According to ML-r²SCAN+rVV10, monolayer ZrS3 on NbSe2 has a work of adhesion W_adh for rigid separation of 0.27 J/m2.
According to ML-r²SCAN+rVV10, monolayer PtS2 on NiAl(110) has a work of adhesion W_adh for rigid separation of 1.35 J/m2.
At the ML-r²SCAN+rVV10 level, the ML PtTe2/PdBi2 interface shows a work of adhesion W_adh for rigid separation of 0.46 J/m2.
According to ML-r²SCAN+rVV10, monolayer GaSe on graphite has a work of adhesion W_adh for rigid separation of 0.28 J/m2.
At the ML-r²SCAN+rVV10 level, the ML α-In2Se3 (tetrahedral In down)/Cu (111) interface shows a work of adhesion W_adh for rigid separation of 0.70 J/m2.
According to ML-r²SCAN+rVV10, the ML PbI2/Ag (111) interface has a work of adhesion W_adh for rigid separation of 0.40 J/m2.
At the ML-r²SCAN+rVV10 level, the ML h-BN/ZrSiSe interface shows a work of adhesion W_adh for rigid separation of 0.27 J/m2.
At the ML-r²SCAN+rVV10 level, the ML ZrS3/Pt (111) interface shows a work of adhesion W_adh for rigid separation of 1.41 J/m2.
At the ML-r²SCAN+rVV10 level, the ML BiOBr/NbSe2 interface shows a work of adhesion W_adh for rigid separation of 0.23 J/m2.
At the ML-r²SCAN+rVV10 level, the ML ZrS2/RuAl (110) interface shows a work of adhesion W_adh for rigid separation of 1.99 J/m2.
According to ML-r²SCAN+rVV10, monolayer α-In2Se3 (octahedral In down) on Ga(010) has a work of adhesion W_adh for rigid separation of 1.82 J/m2.
At the ML-r²SCAN+rVV10 level, the ML MoSe2/Mg (0001) interface shows a work of adhesion W_adh for rigid separation of 0.50 J/m2.
At the ML-r²SCAN+rVV10 level, the ML PdS2/Pt (111) interface shows a work of adhesion W_adh for rigid separation of 1.49 J/m2.
At the ML-r²SCAN+rVV10 level, the ML WSSe (Se side down)/TiN (110) interface shows a work of adhesion W_adh for rigid separation of 0.95 J/m2.
According to ML-r²SCAN+rVV10, monolayer BiOBr on Sb(0001) has a work of adhesion W_adh for rigid separation of 0.24 J/m2.
According to ML-r²SCAN+rVV10, the ML BiOI/ZrSiTe interface has a work of adhesion W_adh for rigid separation of 0.22 J/m2.
According to ML-r²SCAN+rVV10, monolayer GaTe on AuAl2(111) has a work of adhesion W_adh for rigid separation of 0.44 J/m2.
At the ML-r²SCAN+rVV10 level, the ML BiOBr/VTe2 interface shows a work of adhesion W_adh for rigid separation of 0.23 J/m2.
According to ML-r²SCAN+rVV10, the ML MoSi2N4/As (01-12) interface has a work of adhesion W_adh for rigid separation of 0.32 J/m2.
At the ML-r²SCAN+rVV10 level, monolayer MoSSe (Se side down) on VSe2 shows a work of adhesion W_adh for rigid separation of 0.32 J/m2.
According to ML-r²SCAN+rVV10, the ML phosphorene/Cu (110) interface has a work of adhesion W_adh for rigid separation of 1.67 J/m2.
According to ML-r²SCAN+rVV10, the ML GaS/PdBi2 interface has a work of adhesion W_adh for rigid separation of 0.25 J/m2.
At the ML-r²SCAN+rVV10 level, the ML PtS2/Os (0001) interface shows a work of adhesion W_adh for rigid separation of 1.91 J/m2.
According to ML-r²SCAN+rVV10, the ML Sb2Te3/IrTe2 interface has a work of adhesion W_adh for rigid separation of 0.34 J/m2.